Approximate values from a learned model for possibly hypothetical materials:

ML-r2SCAN run on EuRh3 (P63/mmc) finished: elastic constant C11 = 218 GPa